{"formula": "film of Ru (0001) on La-terminated X1 oxyorthosilicate-structured La2SiO5 (010)", "xc": "ML-r²SCAN+rVV10 with HSE06 band edges", "n-SBH [eV]": 2.50}
{"formula": "CuZn(110) on BiOCl(001) (matlockite structure)", "xc": "ML-r²SCAN+rVV10 with HSE06 band edges", "n-SBH [eV]": 0.16}